Estimates, from a fitted model

# ML-estimated room-temperature thermal conductivity [W/(m K)]; ML-estimated bulk modulus K [gigapascals]; ML-estimated Debye temperature [K]; ML-estimated highest zone-centre phonon frequency [meV]; ML-estimated temperature of fusion [K]
AgIn2S3Br = 0.76, 38.1, 187, 44, 1000
Sc6NiBi2 = 4.18, 71, 254, 32, 1600
CaCu2Sb2 [P4/nmm, No. 129] = 24.2, 67, 236, 25, 1200
La3Ga5O12 = 4.62, 138, 452, 95, 1900
Cu3NbS3.7Se0.3 = 3.19, 44.1, 289, 54, 1400
Sm2In4Ga2As7P = 1.57, 67, 261, 38, 1200
Ba9FeBr12O4 = 0.85, 31.2, 176, 42, 1100
Ti0.24Sn0.76Te2 = 0.71, 28.7, 166, 27, 910
NiBr = 10.9, 26.5, 177, 32, 850
Ho2GeO5 = 3.50, 102, 383, 100, 2200
O4F9Ba2Ti = 0.92, 34.4, 249, 110, 750
Cr2Mg0.75Te4Zn0.25 = 1.92, 55, 212, 35, 1300
Ca0.1SmAl3Pb1.9O8 [Pn-3m, No. 224] = 2.14, 75, 349, 110, 1700
Ge2SeO3 = 6.0, 32.3, 287, 99, 1100
Ta6FeGe2 [P-62m] = 9.8, 215, 320, 35, 2200
cadmium monofluoride (CdF) = 4.55, 60, 222, 35, 890